## K5Na5Np3Ta3O24 (Pmm2)
ML-r2SCAN meta-GGA results
saturation magnetization: 0.02 T

## Bi7SiSe2 (I4/mmm)
ML-r2SCAN meta-GGA results
real part ε1 of the complex permittivity for 633 nm light: -7

## AlScYLaO6 (Pc), 300 K
ML-r2SCAN meta-GGA results
anharmonic phonon linewidth as a percentage of phonon frequency (weighted by heat capacity): 2.4

## HfP2O6F2 (P-3m1)
ML-r²SCAN+rVV10 results
estimated V(∂Eg^dir/∂V): 0.8 eV

## zinc silver silicide (Zn4Ag2Si7) (C2/m)
ML-r2SCAN meta-GGA results
imaginary part of the relative permittivity at 633 nm: 25

## La2TlAsWO9 (C2221)
ML-r²SCAN+rVV10 and r²SCAN results
Fröhlich coupling constant α for holes: 7

## intermetallic Zn30Cu5Pd9Rh (P2/m)
ML-r2SCAN meta-GGA results
minimum plasma frequency: 4.9 eV

## strontium tantalum tungsten oxide (Sr2TaWO6) (I4/m)
ML-r²SCAN+U shifted to the HSE06 gap results
refractive-index anisotropy at 589 nm: 0.21